formula; space group; theory; smallest principal plasma frequency [eV]
Hf16ZrNb; I-42m; ML-r2SCAN meta-GGA; 2.6
Sr2Pt4AuP3; P-4m2; ML-r2SCAN meta-GGA; 3.1
MgCrIr4Pd2; P4/mmm; ML-r2SCAN meta-GGA; 3.1
Ti2Co3Sn; P-3m1; ML-r2SCAN meta-GGA; 2.0
TiV3Cr2Pt; P2_1/m; ML-r2SCAN meta-GGA; 2.2
PtTeS; C2/m; ML-r²SCAN+rVV10; 1.3
Zn12ZrN7; R-3; ML-r2SCAN meta-GGA; 1.3
Mg15SnGe2Au2; I4/mmm; ML-r2SCAN meta-GGA; 3.7
LaNi2Zn; R-3m; ML-r2SCAN meta-GGA; 3.0
Ta2Ni12P7; P-6; ML-r2SCAN meta-GGA; 1.3
Hf2ZnCo6Pd9Rh18; P63/mmc; ML-r2SCAN meta-GGA; 2.7
Ni8Ge2S; C2/m; ML-r2SCAN meta-GGA; 2.6
LiCoAg3Pt3S8; Pc; ML-r2SCAN meta-GGA; 0.6
Ba3Pt2Zn9; Immm; ML-r2SCAN meta-GGA; 2.8
La3Pt13B2; P6/mmm; ML-r2SCAN meta-GGA; 2.7
Mg8Ir2Sn; Immm; ML-r2SCAN meta-GGA; 3.5
Sr4InBi4; P4_2/nmc; ML-r²SCAN+rVV10; 1.7
Re4Al11; P-1; ML-r2SCAN meta-GGA; 1.6
Sr4Au; Fdd2; ML-r2SCAN meta-GGA; 2.0
CaNiBi; Pbcn; ML-r²SCAN+rVV10; 2.4
Nb3CuS; Immm; ML-r2SCAN meta-GGA; 2.6
Cr5Rh6Si; Immm; ML-r2SCAN meta-GGA; 2.1
W12Au3Mg; Pmmm; ML-r2SCAN meta-GGA; 3.0
NiPd2Ir5; P-3m1; ML-r2SCAN meta-GGA; 4.4